# Surrogate-model predictions for real and hypothetical materials

At the ML-r2SCAN with hybrid band edges level, amorphous Si0.7Hf0.3O2 on monolayer WS2 (remark: a learned potential made the glass; this method failed a lab check) shows an electron tunneling barrier of 2.40 eV.
According to ML-r2SCAN with hybrid band edges, amorphous Dy0.6Ga0.4O1.5 on GaN (remark: a learned potential made the glass; this method failed a lab check; 4f levels left out) has an electron tunneling barrier of 1.05 eV.
At the ML-r2SCAN with hybrid band edges level, amorphous YNO3 on monolayer MoS2 (remark: a learned potential made the glass; this method failed a lab check) shows an electron tunneling barrier of 2.16 eV.
At the ML-r2SCAN with hybrid band edges level, amorphous La0.8Zr0.2O1.16N0.29 on GaN (remark: a learned potential made the glass; this method failed a lab check) shows an electron tunneling barrier of 1.14 eV.
According to ML-r2SCAN with hybrid band edges, amorphous Ge0.7Hf0.3O2 on monolayer WSe2 (remark: a learned potential made the glass; this method failed a lab check) has an electron tunneling barrier of 0.27 eV.
At the ML-r2SCAN with hybrid band edges level, a-Si0.8Ge0.2O2 on top of InSb (remark: a learned potential made the glass; this method failed a lab check) shows an electron tunneling barrier of 4.15 eV.
At the ML-r2SCAN with hybrid band edges level, a-Mg2Ho2O5 on top of 4H-SiC (remark: a learned potential made the glass; this method failed a lab check; 4f levels left out) shows an electron tunneling barrier of -0.07 eV.
According to ML-r2SCAN with hybrid band edges, amorphous Al0.8Si0.2O1.6 on GaN (remark: a learned potential made the glass; this method failed a lab check) has an electron tunneling barrier of 3.05 eV.
At the ML-r2SCAN with hybrid band edges level, a-Pr2Ti2O7 on top of GaN (remark: a learned potential made the glass; this method failed a lab check; 4f levels left out) shows an electron tunneling barrier of 1.30 eV.
According to ML-r2SCAN with hybrid band edges, a-Ti0.7Nb0.3O2.15 on top of AlGaAs2 (remark: a learned potential made the glass; this method failed a lab check) has an electron tunneling barrier of -0.13 eV.
According to ML-r2SCAN with hybrid band edges, a-Ta0.7Y0.3Te2.2 on top of Ge (remark: a learned potential made the glass; this method failed a lab check) has an electron tunneling barrier of 1.44 eV.
At the ML-r2SCAN with hybrid band edges level, amorphous Ta0.6Y0.4O2.1 on monolayer MoS2 (remark: a learned potential made the glass; this method failed a lab check) shows an electron tunneling barrier of 1.92 eV.